These calculated values have been blurred a little, so none is exact.

The approximate r²SCAN functional places the lowest energy found relative to the nearest pair (charge +1, 4.91 Å apart) for F on O's site next to Hf on Zr's site in monoclinic ZrO2 (P21/c) at -0.08 eV.
The short answer is that the approximate HSE transition level below conduction band (+1/0) for a vacancy–carbon defect pair (V_N–C_Si) in β-trisilicon tetranitride (remark: C_Si–v_N can rearrange into a lower defect) is about 2.61 eV.
For a vacancy–boron defect pair (V_O–B_Si) in tetragonal hafnium orthosilicate (I4_1/amd), we find the approximate HSE binding energy (positive if they attract) (between neutral defects) to be about 3.19 eV.
At the approximate r²SCAN level, the upper bound on the migration barrier (in all three dimensions) for interstitial platinum diffusion in aluminium nitride (q=0) is about 1.61 eV.
Here the hole barrier from the lower sheet into the upper for GeBi2Te4 on PtSe2 (remark: this method failed a lab check: barrier for holes) is given by approximate r2SCAN+rVV10 with HSE06 band edges as about -0.56 eV.
If approximate HSE is used for an oxygen–oxygen defect pair (O_N–O_N) in h-boron nitride (P6_3/mmc), the resulting binding energy (positive if they attract) (between neutral defects) is 1.75 eV.
Property: transition level below conduction band (+1/0); system: a substitutional fluorine impurity at the oxygen site (F_O) in rutile (titania) (remark: sensitive to the host's soft mode); approximate HSE value: about -0.1 eV.
The entry for migration of the Ta_Nb–V_Nb pair in niobium metal records the approximate r²SCAN solute-vacancy binding energy (positive if they attract) as about 0.0 eV.
The approximate HSE value of the binding energy (positive if they attract) (between neutral defects) for a silicon–silicon defect pair (Si_Al–Si_Al) in corundum (aluminium oxide) is 1.54 eV.
Evaluating the shift of the band offsets (Si less Si0.75Ge0.25) for substitutional C on Ge or Si sites at the Si/Si0.75Ge0.25(001) heterointerface (impurity sheet density 0.41×10¹⁴ cm⁻²) (remark: the alloy is an ordered stand-in) with approximate r²SCAN gives about 0.0 eV.
Turning to migration of the F_O–V_O pair in polar orthorhombic hafnium dioxide (q=+1) (remark: At the highest saddle the closed shell isn't the lowest electronic state; If the spin changes on the way, to 2 unpaired electrons, the barrier in r2SCAN could be as low as 2.42 eV; If the spin changes on the way, to 2 unpaired electrons, the barrier in HSE06 could be as low as 2.57 eV; In r2SCAN, in the smaller cell, this record's own spin lies at only 1.73 eV at the highest saddle of the path with 2 unpaired electrons), the approximate r²SCAN top of the highest hop in which the guest moves amounts to 2.28 eV.
The table lists the approximate HSE segregation energy (from the interior of AlN) for Se_N at the AlN/GaN(0001) interface (impurity sheet density 2.85×10¹⁴ cm⁻²) as -0.75 eV.
The entry for a SbI3/phosphorene heterobilayer (remark: this method failed a lab check: barrier for holes) records the approximate r2SCAN+rVV10 with HSE06 band edges hole barrier from the lower sheet into the upper as 1.6 eV.
For a system consisting of AlP/AlAs0.375P0.625 on AlP(001), the approximate HSE06 with spin–orbit coupling electron barrier from the first layer into the second is 0.20 eV.
Note that the approximate r2SCAN with HSE06 band edges hole barrier for NbRh3/InAlP2 (001) (remark: this method failed its lab check) is 1.09 eV.
[approximate r2SCAN+rVV10] The work of separation for SnO (001)/CdP2 (100) is about 0.5 J/m².
